Properties predicted by machine learning for real and hypothetical materials

| crystal | symmetry | case | theory | remark | (0/+1) thermodynamic transition level above the valence band edge [eV] |
|---|---|---|---|---|---|
| NbAlSr4O8 | P2_1/c, No. 14 | strontium-site lithium | ML-HSE06 | further charges may be stable | 0.57 |
| Al2Ca3As4 | C2/c, No. 15 | aluminum-site silicon | ML-DD-RSH-CAM | further charges may be stable | 1.51 |
| Si2OP2 | P-3m1, No. 164 | phosphorus monovacancy | ML-r2SCAN with HSE06 band edges | further charges may be stable | 0.91 |
| BaB2Se4 | Cccm | Cl on Se's site | ML-HSE06 | further charges may be stable | 2.10 |
| TiCaTeO6 | P312, No. 149 | titanium-site niobium | ML-HSE06 | further charges may be stable | 3.56 |
| HfCaN2 | P4/nmm, No. 129 | calcium interstitial | ML-HSE06 | further charges may be stable | 2.37 |
| magnesium selenide | Fm-3m, No. 225 | selenium-site iodine | ML-HSE06 | further charges may be stable | 2.67 |
| GaIn7N8 | Cm, No. 8 | nitrogen interstitial | ML-r2SCAN+rVV10 with HSE06 band edges | further charges may be stable | 0.97 |
| In2BaSe4 | Fddd, No. 70 | barium-site praseodymium | ML-HSE06 | further charges may be stable; 4f levels left out | 2.55 |
| Pb6Se5S | C2/m, No. 12 | sulfur on the lead site | ML-HSE06 | further charges may be stable | 0.01 |
| Li3AsSe4 | Pmn2_1, No. 31 | arsenic on the selenium site | ML-HSE06 | further charges may be stable | 0.80 |
| Nb2Se9 | P-1, No. 2 | selenium-site titanium | ML-HSE06 | further charges may be stable | 0.55 |